Estimates, from a fitted model

For each compound: ML-estimated melting point T_m [kelvin]; ML-estimated bulk modulus [GPa]; ML-estimated polycrystalline Young's modulus [GPa]; ML-estimated volume per atom [Å^3]; ML-estimated formation enthalpy [eV/atom]
NaSeTiN: 1435, 67, 91, 17.1, -1.32
K2Lu2TlF11: 1056, 59, 65, 14.2, -3.46
Ca5PbO6: 2209, 106, 163, 14.6, -2.87
KTa2MnF13: 764, 27.2, 35.3, 15.3, -3.32
Na2MoCl6: 713, 17.0, 20.7, 25, -1.54
TlAsO4: 1050, 74, 74, 13.6, -1.19
BaAl2SnS6 (R3): 1303, 34.4, 48.5, 24, -1.36
ZrTl2: 1328, 79, 97, 23, -0.19